Values estimated by a neural network for known or invented materials (not calculations).

ML-r2SCAN shifted to the HSE06 gap run on CsFe3(TeO3)2F6 [P-3m1] finished: RI at 589 nm = 1.90
ML-r2SCAN+rVV10 shifted to the HSE06 gap run on RbKGeTe2S [C2/m] finished: RI at 589 nm = 2.47